Neural-network predictions for real and hypothetical materials

## ZrSi$_{2}$(021) [Cmcm] on a LuRh$_{2}$(110) [Fd$\bar{3}$m] substrate
ML-r2SCAN+rVV10 results
remark: this method failed a lab check
work of separation: 4.06 J/m²